Estimated by a model fitted to DFT

rutile GeO2 in P4_2/mnm, tetragonal, vacancy-mediated Cd diffusion on the Ge sublattice, q=-6; estimated DFT (r2SCAN); migration barrier: 2.43 eV
polar orthorhombic HfO2 in Pca2_1, orthorhombic, Ba_i diffusion, q=+2; surrogate DFT (r2SCAN); migration barrier: 2.01 eV
corundum Al2O3 in R-3c, rhombohedral, vacancy-mediated P diffusion on the O sublattice, q=+1; ML-estimated DFT (r2SCAN); migration barrier: 2.73 eV
rhombohedral YOF in R-3m, rhombohedral, Cr_i diffusion, q=0; estimated DFT (r2SCAN); migration barrier: 1.71 eV
bixbyite Sc2O3 in Ia-3, cubic, Mn_i diffusion, q=0; ML-predicted DFT (r2SCAN); migration barrier: 0.81 eV
diamond-cubic Si in Fd-3m, cubic, Mn_i diffusion, q=+2; estimated DFT (r2SCAN); migration barrier: 0.8 eV
β-Ga2O3 in C2/m, monoclinic, interstitial vanadium diffusion, q=+5; ML-predicted DFT (r2SCAN); migration barrier: 1.37 eV
3C-SiC in F-43m, cubic, Mo_i diffusion, q=+2; ML-estimated DFT (r2SCAN); migration barrier: 2.41 eV
fluorite-type CoSi2 in Fm-3m, cubic, vacancy-mediated As diffusion on the Co sublattice; ML-estimated DFT (r2SCAN); migration barrier: 2.84 eV
rock-salt TiN in Fm-3m, cubic, vacancy-mediated Co diffusion on the N sublattice; ML-DFT (r2SCAN); migration barrier: 3.43 eV
MgO in Fm-3m, C migration by the vacancy mechanism, rock-salt, on Mg's site, paired with a vacancy of Mg, charge 0; ML-predicted hybrid DFT (HSE06); migration barrier: 2.94 eV
β-Si3N4 in P6_3/m, hexagonal, vacancy-mediated Br diffusion on the N sublattice, q=+1; ML-DFT (r2SCAN); migration barrier: 5.05 eV
zinc-blende CdTe in F-43m, cubic, In_i diffusion, q=+3; surrogate DFT (r2SCAN); migration barrier: 1.05 eV
garnet Y3Al5O12 in Ia-3d, cubic, S_i diffusion, q=0; ML-DFT (r2SCAN); migration barrier: 0.83 eV
tetragonal ZrO2 in P4_2/nmc, tetragonal, vacancy-mediated Ca diffusion on the Zr sublattice, q=-6; ML-predicted DFT (r2SCAN); migration barrier: 2.89 eV
tetragonal SnO in P4/nmm, tetragonal, C_i diffusion, q=+2; estimated DFT (r2SCAN); migration barrier: 1.05 eV
zinc-blende BAs in F-43m, cubic, Te_i diffusion, q=-2; ML-predicted hybrid DFT (HSE06); migration barrier: 1.87 eV
fcc Ag in Fm-3m, cubic, F_i diffusion; ML-estimated DFT (r2SCAN); migration barrier: 0.3 eV
HfSiO4 in I41/amd, Ag migration by the interstitial mechanism, zircon-type, charge +2; ML-predicted hybrid DFT (HSE06); migration barrier: 0.3 eV
MoS2 in P63/mmc, Cl migration by the interstitial mechanism, bulk 2H, charge +1; ML-estimated DFT (r2SCAN); migration barrier: 0.58 eV
orthorhombic Si2N2O in Cmc2_1, orthorhombic, C_i diffusion, q=+2; ML-predicted DFT (r2SCAN); migration barrier: 1.33 eV
Ge in Fd-3m, Ga migration by the vacancy mechanism, diamond-cubic, on Ge's site, paired with a vacancy of Ge, charge -1; ML-predicted DFT (r2SCAN); migration barrier: 0.83 eV
zircon-type ZrSiO4 in I4_1/amd, tetragonal, Te_i diffusion, q=+6; ML-DFT (r2SCAN); migration barrier: 2.48 eV
wurtzite BeO in P6_3mc, hexagonal, Sb_i diffusion, q=+5; surrogate DFT (r2SCAN); migration barrier: 4.07 eV
LiTaO3 in R3c, Mn migration by the interstitial mechanism, rhombohedral, charge +2; ML-hybrid DFT (HSE06); migration barrier: 1.8 eV
α-quartz SiO2 in P3_221, trigonal, Re_i diffusion, q=+3; ML-DFT (r2SCAN); migration barrier: 1.35 eV
ZnSe in F-43m, I migration by the interstitial mechanism, zinc-blende, charge +1; ML-estimated DFT (r2SCAN); migration barrier: 0.7 eV
InGaZnO4 in P2/m, Co migration by the interstitial mechanism, ordered crystalline, charge 0; estimated hybrid DFT (HSE06); migration barrier: 0.45 eV
rock-salt TaC in Fm-3m, cubic, vacancy-mediated S diffusion on the C sublattice; ML-DFT (r2SCAN); migration barrier: 3.73 eV
rutile SnO2 in P4_2/mnm, tetragonal, vacancy-mediated I diffusion on the O sublattice, q=+3; surrogate DFT (r2SCAN); migration barrier: 2.51 eV
ordered zinc-blende SiGe in F-43m, cubic, Cd_i diffusion, q=0; surrogate DFT (r2SCAN); migration barrier: 1.07 eV
tetragonal SrTiO3 in I4/mcm, tetragonal, Cl_i diffusion, q=+3; estimated hybrid DFT (HSE06); migration barrier: 1.65 eV